Learned estimates of DFT results for real and hypothetical materials:

formula	space group	case	method	remark	result
a-SiO2/a-HfO2 heterostructure with a ternary oxide interlayer of 75 cation% Y and 25 cation% In	-	-	ML-DFT (r2SCAN)	a learned potential made the glass; this method failed a lab check; the HfO2 is largely crystalline	shift in threshold voltage -0.33 V
Gd6Ti3TeO18	P1	Cl on O's site	ML-r²SCAN with HSE06 band edges	further charges may be stable	trap level Et − Ev (0/-) 3.7 eV
AgTlMg2S2O2	I-42m	-	ML-r²SCAN+rVV10	-	direction-averaged phonon thermal conductivity of the isotopically pure crystal at 300 K from the Boltzmann transport equation with r2SCAN 2.1 W/m-K
zirconium yttrium nitride (Zr2YN)	P6_3/mmc	(10-10) facet	ML-DFT (r2SCAN)	-	work function φ 3.4 eV
amorphous Al2O3 with a crystalline WPt overlayer, interfacial oxygen 2 nm⁻²	-	-	ML-DFT (r2SCAN)	a learned potential made the glass	work per unit area to separate the interface without relaxation 2.2 J m-2
ZnO (0001)/Sc interface	-	-	ML-DFT (r2SCAN)	-	γ_int -7.1 J m-2
nickel indium germanide (NiInGe)	P3m1	-	ML-DFT (r2SCAN)	-	formation enthalpy -0.1 eV per atom
YSbO4	Pnc2	-	ML-r²SCAN, quasi-harmonic to first order	-	r²SCAN orientation-averaged coefficient of linear thermal expansion at 300 K 5 10⁻⁶/K